ML estimates for possibly hypothetical materials (not calculations):

Calculations on YTaO<sub>4</sub> (010) covered by Ag (111) with ML-r2SCAN+rVV10 (remark: this method failed a lab check) yield a work of separation of 0.52 J/m².